According to ML-r2SCAN meta-GGA, amorphous SiO2/HfO2 with an oxide layer of 75% Ti and 25% Li (remark: a learned potential made the glass; this method failed a lab check; the HfO2 is largely crystalline) has a Vt shift of -0.415 V.

According to ML-r2SCAN meta-GGA, an amorphous SiO2/HfO2 gate stack with 75% Ba–25% Bi oxide dipole layer (remark: a learned potential made the glass; this method failed a lab check; the HfO2 is largely crystalline) has a Vt shift of -1.297 V.

According to ML-r2SCAN meta-GGA, amorphous SiO2/HfO2 with an oxide layer of 50% Ra and 50% In, at 3.6×10¹⁴ cations/cm² (remark: a learned potential made the glass; this method failed a lab check; the HfO2 is largely crystalline) has a Vt shift of -0.838 V.

At the ML-r2SCAN meta-GGA level, an amorphous SiO2/HfO2 gate stack with 75% Mo–25% Y oxide dipole layer (remark: a learned potential made the glass; this method failed a lab check; the HfO2 is largely crystalline) shows a Vt shift of -0.256 V.